Os₄Cu₉ in I4̄3m, #217 | ML-r2SCAN meta-GGA | bulk modulus: 220 GPa
Hf3Ge2 on diamond(110) | ML-r2SCAN meta-GGA | interface energy: 3.60 J/m²